P63mc KSnAs(10-10) on R-3 Ba2BiSbO6(11-20), fit 2 by ML-r2SCAN+rVV10 with HSE06 band edges => valence offset (film less substrate) 2.27 eV
Sr$_3$SiO (010) [Pnma]/NaAlF$_4$ (010) [Cmcm] by ML-r2SCAN+rVV10 with HSE06 band edges => valence offset (film less substrate) 7.04 eV
Y$_2$SiO$_5$ (20$\bar{1}$) [C2/c]/P (010) [Cmce] by ML-r2SCAN+rVV10 with HSE06 band edges => valence offset (film less substrate) -3.52 eV
Th$_3$Sb$_4$ (110) [I$\bar{4}$3d]/CdS (11$\bar{2}$0) [P6$_3$mc] by ML-r2SCAN+rVV10 with HSE06 band edges => valence offset (film less substrate) 1.78 eV
R-3m AgScO2(01-12) on P4/nmm BaHBr(001) by ML-r2SCAN+rVV10 with HSE06 band edges => valence offset (film less substrate) 0.05 eV
Li$_2$S (110) [Fm$\bar{3}$m]/Sr$_3$As$_4$ (110) [Fdd2] by ML-r2SCAN+rVV10 with HSE06 band edges => valence offset (film less substrate) -1.96 eV
Immm Li2PdO2(001) on F-43m CdTe(110), fit 2 by ML-r2SCAN+rVV10 with HSE06 band edges => valence offset (film less substrate) -0.44 eV
Pmc21 ScAlN2(010) [wurtzite (10-10)] on P3221 SiO2(10-10), fit 2 by ML-r2SCAN+rVV10 with HSE06 band edges => valence offset (film less substrate) 2.71 eV
TcP$_3$ (100) [Pnma]/SnO$_2$ (101) [P4$_2$/mnm] by ML-r2SCAN+rVV10 with HSE06 band edges => valence offset (film less substrate) 2.45 eV
BaF$_2$ (110) [Fm$\bar{3}$m]/SrMg$_2$N$_2$ (0001) [P$\bar{3}$m1] by ML-r2SCAN+rVV10 with HSE06 band edges => valence offset (film less substrate) -5.84 eV
ZnSiN$_2$ (010) [Pna2$_1$]/SnO$_2$ (110) [P4$_2$/mnm] by ML-r2SCAN+rVV10 with HSE06 band edges => valence offset (film less substrate) 1.27 eV
P42/mnm TiO2(100) on Amm2 La4O4Se3(100) by ML-r2SCAN+rVV10 with HSE06 band edges => valence offset (film less substrate) -2.28 eV